Properties predicted by machine learning for real and hypothetical materials (not simulated directly):

We ran ML-r2SCAN+rVV10 on Si4H6N2O in Fdd2 and found that its effective mass (holes) is 3.07 m0.
We ran ML-DD-RSH-CAM with spin-orbit coupling on orthorhombic TeGeS2 in Pmn2_1 and found that its estimated band gap Eg is 0.69 eV.